formula  theory  remark  W$_{sep}$ [J m-2]
Pnma MoO3(100) on Fm-3m TiC(100)  ML-r2SCAN+rVV10  this method failed a lab check  0.77
film of calcium orthostannate (101) on tin selenide (100) [Pnma]  ML-r2SCAN+rVV10  this method failed a lab check  0.77
R-3m RbNdO2(0001) on Imma MgB7(001)  ML-r2SCAN+rVV10  this method failed a lab check  0.35
film of magnesium indium sulfide (100) on molybdenum(110)  ML-r2SCAN+rVV10  this method failed a lab check  2.78
film of tungsten diselenide (0001) on YZn(110)  ML-r2SCAN+rVV10  this method failed a lab check  0.98
film of cesium hexafluorogermanate (111) on MgAu(111)  ML-r2SCAN+rVV10  this method failed a lab check  0.48
film of cubic zinc sulfide (100) on lanthanum oxyorthosilicate (010)  ML-r2SCAN+rVV10  this method failed a lab check  0.95
film of tin disulfide (0001) on TmTl(111)  ML-r2SCAN+rVV10  this method failed a lab check  3.03